A fitted model's guesses for possibly hypothetical materials (not calculations)

Crystal; Space group; System; Method; Remark; Result
cubic Dy2O3(110)/trigonal Tm2O2S(01-11) stack; -; -; ML-r2SCAN+rVV10; -; dipole-induced potential shift at the interface -1.35 eV
Sr2MgGe2O7; P-421m; -; ML-r2SCAN shifted to the HSE06 gap; -; optical absorption edge at 1 μm⁻¹ (direct transitions only) 5.64 eV
Rh10Ga2Al13La4; P-1, no. 2; -; ML-r²SCAN; -; imaginary dielectric function ε2 (interband only) at 1.5 eV 21.6
HoAgS2; R-3m, no. 166; -; ML-r²SCAN; -; highest Γ-point LO phonon wavenumber 328 1/cm
Pm-3n Nb3Ge(110) on R-3c NdAlO3(11-20); -; -; ML-r2SCAN+rVV10; -; dipole-induced potential shift at the interface 0.15 eV
Cu5Ca; F-43m, no. 216; -; ML-r²SCAN; -; total solar absorptance of an opaque surface 31.5 %
Sr4Al2V2MoIr5; P4/mmm; -; ML-r²SCAN; -; imaginary dielectric function ε2 (interband only) at 3 eV 14.1
K2P; R-3m, no. 166; -; ML-HSEsol, of the electrons alone, at long wavelengths; -; index of refraction 2.19
YSc2Ru; Pnma; -; ML-r²SCAN; -; spin polarization ratio at the Fermi energy (absolute value) 4.5 %
AlRu8; Cm, no. 8; -; ML-r²SCAN; -; cohesive energy (E_coh) 6.12 eV/atom
Ta2Na16ON8; R-3, no. 148; (10-14) surface, from the bulk band edges; ML-r²SCAN; -; electron affinity 0.80 eV
Al5AuSi4; P3, no. 143; -; ML-r²SCAN; -; imaginary dielectric function ε2 (interband only) at 2 eV 25.3
IrSr2Ge2; C2/m, no. 12; -; ML-r²SCAN; probably metallic, and in good metals electrons carry most of the heat; κL,min 0.527 W/m-K
Rb2Zr7CI18; R-3; -; ML-r2SCAN+rVV10; -; n-type DOS effective mass 5.2 mₑ
Ag2Bi6Co; P-62m, no. 189; -; ML-r²SCAN; -; cohesive energy including spin-orbit coupling 2.23 eV/atom
ZnCa2Ge6; C2/m, no. 12; -; ML-r²SCAN; -; resistivity–mean free path product along the worst axis 95 ×10⁻¹⁶ Ω m²
Ta5Y11O28; Pm, no. 6; -; ML-r²SCAN; -; κL,min 1.34 W/m-K
InZn14Sn; Amm2, no. 38; -; ML-r²SCAN; -; imaginary dielectric function ε2 (interband only) at 1 eV 73
UAg2O2Se2; C2/m, no. 12; -; ML-r²SCAN; -; DOS effective mass m*_DOS (holes) 2.43 mₑ
Al4PtMnLa2; Amm2, no. 38; -; ML-r²SCAN; -; single-crystal elastic constant C44 38.9 GPa
Cs2AgAs2; Cmcm; -; ML-r2SCAN+rVV10; -; DOS effective mass m*_DOS (holes) 2.32 mₑ
Zr4Ta9V2Ge3Ir6; P63/mcm; -; ML-r²SCAN; probably metallic, and in good metals electrons carry most of the heat; κL,min 0.88 W/m-K
CaSrSi2; P4mm; -; ML-r²SCAN; -; universal elastic anisotropy index 0.189
Pr2P3N7; P-421m; at 300 K; ML-r²SCAN; -; median phonon lifetime (heat-carrying modes) 35.6 ps